Surrogate-model predictions

## C [Fd-3m], complex of a substitutional N dopant and a substitutional Si dopant (N_C–Si_C)
ML-estimated HSE06 hybrid DFT results
binding energy (positive if they attract) (N_C(0) + Si_C(0) → N_C–Si_C(0)): 1 eV

## beta-Ga2O3, complex of the Li interstitial and a native O interstitial (Li_i–O_i)
estimated HSE06 hybrid DFT results
remark: shallow levels aren't counted
transition level above valence band (+1/-1): 2.61 eV

## theta-Al2O3 [C2/m], complex of Ag at the Al position and Lu at the Al position (Ag_Al–Lu_Al)
surrogate HSE06 hybrid DFT results
binding energy (positive if they attract) (between neutral defects): 0.29 eV

## HfSiO4 [I41/amd], C on O's site next to interstitial Cu
ML-estimated HSE06 hybrid DFT results
binding energy (positive if they attract) (C_O(+6) + Cu_i(+1) → C_O–Cu_i(+7)): -1.22 eV